Surrogate-model predictions

Within estimated DFT-HSE06, the complex formed by a native O interstitial and Be substituting for Zn in InGaZnO4 in P2/m (modeled as an ordered alloy) is found to have an Eb (positive = bound) for (Be_Zn-O_i)^{2+} from Be_Zn^{+} + O_i^{+} of 0.65 eV.